Estimates for ideal, clean interfaces

Pm-3m SrTl(111) on Fm-3m LiH(100) by estimated r²SCAN+rVV10 (remark: this method failed a lab check: work of separation) => separation work 0.38 J m⁻²
P213 RhSi(110) on Fm-3m Rb2O(110) by estimated r²SCAN+rVV10 (remark: this method failed a lab check: work of separation) => separation work 2.03 J m⁻²
P63/mcm Hf5Si3(10-10) on P21/c Ca3WO6(010) by estimated r²SCAN+rVV10 (remark: this method failed a lab check: work of separation) => separation work 2.88 J m⁻²
cubic Xe(100)/hexagonal BeO(11-20) stack by estimated r²SCAN+rVV10 => separation work 0.16 J m⁻²
cubic CdSe(111)A/zinc-blende AlSb(111)B stack by estimated r²SCAN+rVV10 => separation work 1.44 J m⁻²
Fm-3m Pt(110) on Pnma PtSi(100) by estimated r²SCAN+rVV10 => separation work 4.4 J m⁻²
tetragonal TlInSe2(100)/orthorhombic YF3(101) stack by estimated r²SCAN+rVV10 => separation work 0.36 J m⁻²
scheelite-type HfGeO4(112)/rhombohedral RbSmO2(0001) stack by estimated r²SCAN+rVV10 => separation work 0.69 J m⁻²
Fm-3m Cu(100) on Im-3m V(110) by estimated r²SCAN+rVV10 => separation work 4.49 J m⁻²
fluorite CaF2(110)/orthorhombic CaTiO3(100) stack by estimated r²SCAN+rVV10 => separation work 0.98 J m⁻²
Cmcm TiSi2(010) on Pm-3m LaCd(100) by estimated r²SCAN+rVV10 => separation work 2.83 J m⁻²
C15 LuIr2(110)/tetragonal CoPt(101) stack by estimated r²SCAN+rVV10 => separation work 3.62 J m⁻²